Surrogate-model predictions

Task: estimate the estimated r2SCAN+rVV10 result for Cmc21 Bi2SiO5(100) on Fd-3m MgIn2S4(100).
Answer: work of separation 1.2 J/m²

Task: estimate the estimated r2SCAN+rVV10 result for Y4C5 (100) on a diniobium carbide (011) substrate.
Answer: work of separation 1.8 J/m²

Q: What does estimated r2SCAN+rVV10 give for Pm-3m LuMg(100) on Fm-3m Au(111)?
A: The work of separation is 3.9 J/m².

Task: estimate the estimated r2SCAN+rVV10 result for Ti2AlN (0001) on a tungsten carbide (10-11) substrate.
Answer: work of separation 5.1 J/m²

Task: estimate the estimated r2SCAN+rVV10 result for nickel monoaluminide (110) on a hafnium disilicide (111) substrate (remark: this method has passed no lab check, and failed one on pairs that react).
Answer: work of separation 2.6 J/m²

Task: estimate the estimated r2SCAN+rVV10 result for tantalum (111) on a PtIn2 (111) substrate.
Answer: work of separation 4 J/m²

Task: estimate the estimated r2SCAN+rVV10 result for samarium oxysulfide (0001) on a CsHgF3 (100) substrate.
Answer: work of separation 1.6 J/m²

Q: What does estimated r2SCAN+rVV10 give for Mo3B2 (201) on a tin (101) substrate?
A: The work of separation is 2.4 J/m².

Task: estimate the estimated r2SCAN+rVV10 result for Rh(111) on TiSi-ended Ti5Si3(0001) (Mn5Si3 structure) (remark: this method has passed no lab check, and failed one on pairs that react).
Answer: work of separation 5.4 J/m²

Task: estimate the estimated r2SCAN+rVV10 result for I41/amd MoB(001) on P42/mnm Ti2N(110).
Answer: work of separation 4.5 J/m²

Q: What does estimated r2SCAN+rVV10 give for rubidium oxide (111) on a cesium chloride (110) substrate?
A: The work of separation is 0.2 J/m².

Q: What does estimated r2SCAN+rVV10 give for cubic copper(I) iodide (110) on a palladium diselenide (001) substrate?
A: The work of separation is 0.2 J/m².

Task: estimate the estimated r2SCAN+rVV10 result for Ti3InN (110) on a SrTl (100) substrate.
Answer: work of separation 2.7 J/m²

Task: estimate the estimated r2SCAN+rVV10 result for SmRh (110) on a Ba2ZrS4 (001) substrate (remark: this method failed a lab check: work of separation).
Answer: work of separation 1.3 J/m²

Task: estimate the estimated r2SCAN+rVV10 result for trinickel silicide (100) on a tantalum disilicide (0001) substrate.
Answer: work of separation 5.6 J/m²

Q: What does estimated r2SCAN+rVV10 give for thallium (0001) on a dinickel silicide (101) substrate (remark: this method has passed no lab check, and failed one on pairs that react)?
A: The work of separation is 1.7 J/m².

Task: estimate the estimated r2SCAN+rVV10 result for bismuth indate (100) on a MgAs4 (100) substrate.
Answer: work of separation 0.9 J/m²

Task: estimate the estimated r2SCAN+rVV10 result for Zr3Te (110) on a tungsten disulfide (0001) substrate (remark: this method failed a lab check: work of separation).
Answer: work of separation 1.8 J/m²

Q: What does estimated r2SCAN+rVV10 give for I4/mmm TiAl3(112) on Fdd2 TiP2S6(100) (remark: this method failed a lab check: work of separation)?
A: The work of separation is 1.1 J/m².

Q: What does estimated r2SCAN+rVV10 give for Pnma Co2Si(001) on R-3m RbYS2(11-20) (remark: this method failed a lab check: work of separation)?
A: The work of separation is 1.2 J/m².

Task: estimate the estimated r2SCAN+rVV10 result for rock-salt niobium nitride (100) on an indium monotelluride (111) substrate.
Answer: work of separation 1.1 J/m²

Q: What does estimated r2SCAN+rVV10 give for lithium (110) on an YZn (110) substrate?
A: The work of separation is 1.5 J/m².

Q: What does estimated r2SCAN+rVV10 give for Ni3Sn4 (100) on a boron subarsenide (01-12) substrate (remark: this method failed a lab check: work of separation)?
A: The work of separation is 2.7 J/m².

Q: What does estimated r2SCAN+rVV10 give for chrome carbide (001) on a scandium aluminate (001) substrate (remark: this method failed a lab check: work of separation)?
A: The work of separation is 2.1 J/m².